# Approximate values from a learned model (not calculations)

Formula & Symmetry & Theory & Predicted electronic band gap [eV] \\
\hline
Pd4IrGe & C2/c & ML-r²SCAN & 0.0 \\